Estimated by a model fitted to DFT

estimated HSE06 gives the 1NN complex of a single P atom replacing Al with a single Li atom replacing Al in α-Al2O3 an energy released by the reaction Li_Al(-1) + P_Al(+2) → Li_Al–P_Al(+1) of 1.49 eV.
surrogate HSE06 predicts that Fe on interstitial sites in charge state +2 in HfSiO4 (I41/amd) (zircon-type) has a migration barrier of 0.57 eV.